Neural-network predictions for real and hypothetical materials

ML-HSE run on Hf2ZrO3N2 (space group Cmcm, #63) finished: predicted band gap = 4.41 eV
ML-HSE run on Zn5(BO3)3F (space group Cm) finished: predicted band gap = 4.64 eV
ML-HSE run on yttrium thorium scandium carbide YTh6ScC8 (space group Cmc21, #36) finished: predicted band gap = 0.00 eV
ML-HSE run on Cd2Ga2S5 (space group R3m) finished: predicted band gap = 0.92 eV
ML-HSE run on ordered Si0.5Ge0.5Sb (space group Pna21, #33) finished: predicted band gap = 0.80 eV
ML-HSE run on chromium titanium vanadium oxide CrTiVO6 (space group P42nm, #102) finished: predicted band gap = 1.78 eV
ML-HSE run on Ge3O3N2 (space group C2/c, #15) finished: predicted band gap = 3.65 eV
ML-HSE run on CdZn3As4O14 (space group P21, #4) finished: predicted band gap = 4.05 eV
ML-HSE run on Ga9As8N (space group P1, #1) finished: predicted band gap = 0.66 eV
ML-HSE run on terbium yttrium oxide TbY3O6 (space group C2, #5) (remark: 4f levels left out) finished: predicted band gap = 5.60 eV
ML-HSE run on Cu2Mg2O3 (space group P4/mmm) finished: predicted band gap = 1.56 eV
ML-HSE run on Sr11ZnAl24O48 (space group Imm2) finished: predicted band gap = 5.31 eV